BaCuCr2O8 [P42/m] was studied in ML-r²SCAN+U, where its distance to the next valence band of its spin equals 0.277 eV. RbFeGeC6 [P312] was studied in ML-r²SCAN+U+rVV10, where its distance to the next valence band of its spin equals 0.086 eV. Within ML-r²SCAN+U, V₂LaSi₄O₁₂ [C2, #5] is found to have a distance to the next valence band of its spin of 0.032 eV. Ca2V(PO4)(P2O7) [P21/c] was studied in ML-r²SCAN+U, where its distance to the next valence band of its spin equals 0.000 eV. Within ML-r²SCAN+rVV10, Ag₃VMnK₂Te₂S₄ [Ibam, #72] is found to have a distance to the next valence band of its spin of 0.043 eV. CrRhCl6 [R3] was studied in ML-r²SCAN+U+rVV10, where its distance to the next valence band of its spin equals 0.033 eV. Within ML-r²SCAN+U+rVV10, CoRbCl₃ [Pc, #7] is found to have a distance to the next valence band of its spin of 0.003 eV. Within ML-DFT-r2SCAN, VTiZrO₆ [C2, #5] is found to have a distance to the next valence band of its spin of 0.685 eV. NpAg₂K₂S₄ [C2/m, #12] was studied in ML-r²SCAN+rVV10, where its distance to the next valence band of its spin equals 0.209 eV. Within ML-r²SCAN+U, CuCrP₂O₇ [P2₁/c, #14] is found to have a distance to the next valence band of its spin of 0.000 eV. Within ML-r²SCAN+rVV10, CaCeLi₂Se₄ [P2/m, #10] is found to have a distance to the next valence band of its spin of 0.091 eV. Within ML-r²SCAN+rVV10, Mn2PbPaCl8 [P-1] is found to have a distance to the next valence band of its spin of 1.471 eV. Within ML-r²SCAN+U, Co₂NaAsO₆ [R3, #146] is found to have a distance to the next valence band of its spin of 0.012 eV. Ge₄MnSe₅ [R3m, #160] was studied in ML-DFT-r2SCAN, where its distance to the next valence band of its spin equals 0.066 eV. MoRb₂Cl₂F₄ [C2/m, #12] was studied in ML-r²SCAN+U, where its distance to the next valence band of its spin equals 0.035 eV. MnMg₂SrBaF₁₀ [C2/c, #15] was studied in ML-DFT-r2SCAN, where its distance to the next valence band of its spin equals 0.010 eV. Within ML-r²SCAN+U, Ga₂CrMn₄LuO₁₄ [P1, #1] is found to have a distance to the next valence band of its spin of 0.275 eV. Within ML-r²SCAN+U+rVV10, Ag₄Mn₃Mg₂I₆Cl₈ [P2/c, #13] is found to have a distance to the next valence band of its spin of 0.016 eV. Within ML-r²SCAN+U, Fe₃CaGe₄O₁₂ [C2, #5] is found to have a distance to the next valence band of its spin of 0.064 eV. Within ML-DFT-r2SCAN, NpLiTe₂ [R-3m, #166] is found to have a distance to the next valence band of its spin of 0.054 eV. PrVO3 [P21/c] was studied in ML-r²SCAN+U, where its distance to the next valence band of its spin equals 0.000 eV. Within ML-r²SCAN+U, SnMn₃O₈ [P6₃mc, #186] is found to have a distance to the next valence band of its spin of 0.004 eV. PuRb₂K₃O₆ [C2/m, #12] was studied in ML-DFT-r2SCAN, where its distance to the next valence band of its spin equals 0.006 eV. Within ML-r²SCAN+U, AcCr(SbO4)2 [P-3] is found to have a distance to the next valence band of its spin of 0.050 eV.